Estimates from a network trained on simulations for known or invented materials (not first-principles results):

Calculations on a substitutional iridium impurity at the phosphorus site in C3H10NO5P (P2_1/c, No. 14) with ML-hybrid DFT (HSE06) (remark: further charges may be stable) yield a charge-state transition level (0/-) referenced to the VBM of 4.06 eV.
With ML-r2SCAN+U, we obtain for La2ZrAsO6 (P2_1/c, No. 14) an effective hole mass of 2.37 m₀.
Calculations on ScIn3Se6 (R3, No. 146) with ML-r2SCAN+D4 yield a predicted bandgap energy of 0.98 eV.
With ML-DFT (r2SCAN), we obtain for the (10-12) surface of VCoSiAg5Sb4 (P63/mmc) a surface energy σ of 0.61 J m⁻².